Surrogate-model predictions

* Ti (space group P63/mmc), C migration by the vacancy mechanism, hcp, on Ti's site, paired with a vacancy of Ti: ML-r2SCAN migration barrier 1.47 eV
* θ-Al2O3 (space group C2/m, #12), diffusion of aluminum-site phosphorus via aluminum vacancies, q = -1: ML-estimated HSE06 migration barrier 3.65 eV
* cubic Sc2O3, cobalt-gallium pair (Co_i–Ga_Sc): ML-predicted HSE06 binding energy (positive if they attract) (Ga_Sc(0) + Co_i(+3) → Ga_Sc–Co_i(+3)) 0.62 eV
* rutile SnO2, chlorine-sodium pair (Cl_i–Na_Sn): ML-HSE06 binding energy (positive if they attract) (Na_Sn(-1) + Cl_i(+1) → Na_Sn–Cl_i(0)) 2.2 eV